{"compound": "HfCuP", "space_group": "Pnma", "system": "Cu and Hf on each other's sites, charge: 0", "method": "ML-DFT (r2SCAN)", "site-exchange energy for two neighboring atoms [eV]": 2.95}
{"compound": "B₂AlN₃", "space_group": "Cmc2₁", "system": "Al and B on each other's sites, charge: 0", "method": "ML-DFT (r2SCAN)", "site-exchange energy for two neighboring atoms [eV]": 0.54}
{"compound": "La₃RhIn₅", "space_group": "P6̄2m", "system": "In and Rh on each other's sites, charge: 0", "method": "ML-DFT (r2SCAN)", "site-exchange energy for two neighboring atoms [eV]": 0.58}
{"compound": "Rb₂MnP₂S₆", "space_group": "P2₁/c", "system": "Mn and P on each other's sites, charge: 0", "method": "ML-DFT (r2SCAN)", "site-exchange energy for two neighboring atoms [eV]": 2.36}
{"compound": "Ca₃Zn₁₀Sb₁₈", "space_group": "P2₁/c", "system": "Sb and Zn on each other's sites, charge: 0", "method": "ML-DFT (r2SCAN)", "site-exchange energy for two neighboring atoms [eV]": 1.48}
{"compound": "Sn₂CS₂", "space_group": "P3̄m1", "system": "C and S on each other's sites, charge: 0", "method": "ML-r²SCAN+rVV10", "site-exchange energy for two neighboring atoms [eV]": 4.20}
{"compound": "RbCo22Ga4", "space_group": "P4/mmm", "system": "Co and Ga on each other's sites, charge: 0", "method": "ML-DFT (r2SCAN)", "site-exchange energy for two neighboring atoms [eV]": 0.02}
{"compound": "La₃Al₂Ge₂", "space_group": "Immm", "system": "Al and Ge on each other's sites, charge: 0", "method": "ML-DFT (r2SCAN)", "site-exchange energy for two neighboring atoms [eV]": 0.38}
{"compound": "BAl₇N₈", "space_group": "Cm", "system": "Al and B on each other's sites, charge: 0", "method": "ML-DFT (r2SCAN)", "site-exchange energy for two neighboring atoms [eV]": -0.89}
{"compound": "RaCaAs₂", "space_group": "I4̄3m", "system": "Ra and Ca on each other's sites, charge: 0", "method": "ML-r²SCAN+rVV10", "site-exchange energy for two neighboring atoms [eV]": 0.74}
{"compound": "B3AlP4", "space_group": "P-43m", "system": "Al and B on each other's sites, charge: 0", "method": "ML-DFT (r2SCAN)", "site-exchange energy for two neighboring atoms [eV]": 1.42}
{"compound": "Y₁₂Fe₆Sn", "space_group": "Im3̄", "system": "Fe and Y on each other's sites, charge: 0", "method": "ML-DFT (r2SCAN)", "site-exchange energy for two neighboring atoms [eV]": 2.86}
{"compound": "MgIn2Te24Pd9Rh4", "space_group": "Fm-3m", "system": "Rh and In on each other's sites, charge: 0", "method": "ML-DFT (r2SCAN)", "site-exchange energy for two neighboring atoms [eV]": 1.50}
{"compound": "Ag₂MgHfO₄", "space_group": "C2/m", "system": "Hf and Mg on each other's sites, charge: 0", "method": "ML-DFT (r2SCAN)", "site-exchange energy for two neighboring atoms [eV]": 0.79}
{"compound": "Ag₂MgGeSe₄", "space_group": "I4̄2m", "system": "Ag and Mg on each other's sites, charge: 0", "method": "ML-DFT (r2SCAN)", "site-exchange energy for two neighboring atoms [eV]": 0.13}
{"compound": "MgTaSi₂", "space_group": "P4/nmm", "system": "Ta and Si on each other's sites, charge: 0", "method": "ML-DFT (r2SCAN)", "site-exchange energy for two neighboring atoms [eV]": 3.02}
{"compound": "TiRu₃O₈", "space_group": "Immm", "system": "Ru and Ti on each other's sites, charge: 0", "method": "ML-DFT (r2SCAN)", "site-exchange energy for two neighboring atoms [eV]": -0.17}
{"compound": "Ho₂W₂C₃", "space_group": "C2/m", "system": "W and C on each other's sites, charge: 0", "method": "ML-DFT (r2SCAN)", "site-exchange energy for two neighboring atoms [eV]": 6.89}
{"compound": "BaCo2GeO6", "space_group": "Pbcm", "system": "Ba and Ge on each other's sites, charge: 0", "method": "ML-DFT (r2SCAN)", "site-exchange energy for two neighboring atoms [eV]": 6.78}
{"compound": "Ba₃YCu₄O₈", "space_group": "P4/mmm", "system": "Cu and Ba on each other's sites, charge: 0", "method": "ML-DFT (r2SCAN)", "site-exchange energy for two neighboring atoms [eV]": 3.07}
{"compound": "Ti3Mo4C7", "space_group": "R3", "system": "Ti and C on each other's sites, charge: 0", "method": "ML-DFT (r2SCAN)", "site-exchange energy for two neighboring atoms [eV]": 7.94}
{"compound": "Ca(O2)2", "space_group": "I4/mcm", "system": "O and Ca on each other's sites, charge: 0", "method": "ML-r²SCAN+U", "site-exchange energy for two neighboring atoms [eV]": 3.91}
{"compound": "CuInSe₂", "space_group": "I4̄2d", "system": "Cu and In on each other's sites, charge: 0", "method": "ML-r²SCAN+rVV10", "site-exchange energy for two neighboring atoms [eV]": 0.84}
{"compound": "PdRhTe", "space_group": "Pnma", "system": "Rh and Te on each other's sites, charge: 0", "method": "ML-DFT (r2SCAN)", "site-exchange energy for two neighboring atoms [eV]": 2.60}
{"compound": "Hf6CoAg5Sn2Pt3", "space_group": "P-62m", "system": "Co and Sn on each other's sites, charge: 0", "method": "ML-DFT (r2SCAN)", "site-exchange energy for two neighboring atoms [eV]": 1.71}
{"compound": "Ba₂₄Sr₇YbO₃₂", "space_group": "R3m", "system": "O and Sr on each other's sites, charge: 0", "method": "ML-DFT (r2SCAN)", "site-exchange energy for two neighboring atoms [eV]": 4.71}
{"compound": "Cr₂CoNi₉", "space_group": "P4/mmm", "system": "Ni and Cr on each other's sites, charge: 0", "method": "ML-DFT (r2SCAN)", "site-exchange energy for two neighboring atoms [eV]": -0.16}
{"compound": "In₃Au", "space_group": "Pm3̄n", "system": "Au and In on each other's sites, charge: 0", "method": "ML-DFT (r2SCAN)", "site-exchange energy for two neighboring atoms [eV]": 0.73}
{"compound": "AlSe", "space_group": "R3m", "system": "Al and Se on each other's sites, charge: 0", "method": "ML-r²SCAN+rVV10", "site-exchange energy for two neighboring atoms [eV]": 4.99}
{"compound": "ScAl₇N₈", "space_group": "Cm", "system": "Al and Sc on each other's sites, charge: 0", "method": "ML-DFT (r2SCAN)", "site-exchange energy for two neighboring atoms [eV]": -0.69}
{"compound": "KCo₄(PO₄)₃", "space_group": "Pnnm", "system": "K and Co on each other's sites, charge: 0", "method": "ML-DFT (r2SCAN)", "site-exchange energy for two neighboring atoms [eV]": 2.41}
{"compound": "Sc₂Fe₃Si", "space_group": "P6₃/mmc", "system": "Sc and Fe on each other's sites, charge: 0", "method": "ML-DFT (r2SCAN)", "site-exchange energy for two neighboring atoms [eV]": 2.32}